Within ML-r2SCAN+rVV10, C20H15AtN2OS (P-1) is found to have a hole density of states mass of 7.5 m_e. Ba2Ni6CoGa (P-3m1, #164) was studied in ML-r2SCAN, where its reflectance (650 nm) equals 56.5 %.